Estimates for ideal, clean interfaces

crystal, theory, remark, work of separation (WoS) [J/m²]
WB2(0001) deposited on Ca2Pt3O8(0001), ML-predicted r2SCAN+rVV10, this method failed a lab check: work of separation, 4.03